InP (100) covered by NiAs2 was studied in ML-r2SCAN, where its interface energy E_int equals 0.91 J m⁻².
Within ML-r2SCAN, Er3Si5 on AlN(10-10) is found to have an interface energy E_int of 1.33 J m⁻².
AlP (110) covered by Er3Si5 was studied in ML-r2SCAN, where its interface energy E_int equals 0.16 J m⁻².
Within ML-r2SCAN, N-terminated diamond (100) covered by Ni2Ga3 is found to have an interface energy E_int of 3.53 J m⁻².
ZnO (000-1) covered by Nb3Ir was studied in ML-r2SCAN, where its interface energy E_int equals -1.00 J m⁻².
Within ML-r2SCAN, AlN (0001) covered by LaGe is found to have an interface energy E_int of 1.69 J m⁻².
4H-SiC (000-1) covered by TiCu2Al was studied in ML-r2SCAN, where its interface energy E_int equals 1.91 J m⁻².
GaSb (110) covered by Nb3Sn was studied in ML-r2SCAN, where its interface energy E_int equals 0.70 J m⁻².
Within ML-r2SCAN, CoIn2 on GaN(10-10) is found to have an interface energy E_int of 1.41 J m⁻².
c-BN (110) covered by Er3Si5 was studied in ML-r2SCAN, where its interface energy E_int equals 2.72 J m⁻².
Within ML-r2SCAN, 6H-SiC (000-1) covered by Pd2Ge is found to have an interface energy E_int of 1.54 J m⁻².
Within ML-r2SCAN, N-terminated diamond (111) covered by V is found to have an interface energy E_int of 1.07 J m⁻².
Within ML-r2SCAN, AlAs (001) covered by NbN is found to have an interface energy E_int of 0.14 J m⁻².
Within ML-r2SCAN, RhSi on BeTe(110) is found to have an interface energy E_int of 1.51 J m⁻².
Within ML-r2SCAN, InGaP2 (001) covered by V is found to have an interface energy E_int of -0.53 J m⁻².
VRh3 on diamond(110) was studied in ML-r2SCAN, where its interface energy E_int equals 3.98 J m⁻².
GaAs (110) covered by ScNiSi was studied in ML-r2SCAN, where its interface energy E_int equals 0.41 J m⁻².
Within ML-r2SCAN, Y5Ge3 on AlGaAs2(001) is found to have an interface energy E_int of -0.76 J m⁻².
Within ML-r2SCAN, GaN (10-10) covered by NbIr3 is found to have an interface energy E_int of 2.28 J m⁻².
6H-SiC (000-1) covered by Nb4N5 was studied in ML-r2SCAN, where its interface energy E_int equals 0.81 J m⁻².
Within ML-r2SCAN, AlGaAs2 (110) covered by V3Si is found to have an interface energy E_int of 1.10 J m⁻².
Within ML-r2SCAN, β-Ga2O3 (010) covered by ZrH is found to have an interface energy E_int of -2.56 J m⁻².
Within ML-r2SCAN, TiCu2Al on Si(111), with segregated Au is found to have an interface energy E_int of 0.64 J m⁻².
Within ML-r2SCAN, Ta on InAlAs2(110) is found to have an interface energy E_int of 0.49 J m⁻².
Within ML-r2SCAN, AlGaN2 (000-1) covered by YPt3 is found to have an interface energy E_int of 1.42 J m⁻².
Ni3Sb on GaP(110) was studied in ML-r2SCAN, where its interface energy E_int equals 0.60 J m⁻².
Within ML-r2SCAN, SiGe (110) covered by CaGe2 is found to have an interface energy E_int of 0.48 J m⁻².
LaS on Ge(001) was studied in ML-r2SCAN, where its interface energy E_int equals 0.66 J m⁻².
diamond (100) covered by RhSb was studied in ML-r2SCAN, where its interface energy E_int equals 4.54 J m⁻².
β-Ga2O3 (001) covered by Mo3Ga was studied in ML-r2SCAN, where its interface energy E_int equals 1.90 J m⁻².
AlGaN2 (000-1) covered by Ni was studied in ML-r2SCAN, where its interface energy E_int equals 2.13 J m⁻².
Within ML-r2SCAN, ScGa2 on ZnO(0001) is found to have an interface energy E_int of -2.81 J m⁻².